## La3Se3At2 (space group C2/m)
ML-r²SCAN+rVV10 results
shear modulus: 14.4 GPa

## MgZnS2 (space group F-43m)
ML-r²SCAN+rVV10 results
shear modulus: 25.2 GPa

## AlAsSe (space group P2_13)
ML-r²SCAN+rVV10 results
shear modulus: 50 GPa

## ScMnNiP2 (space group I-4m2)
ML-DFT-r2SCAN results
shear modulus: 80 GPa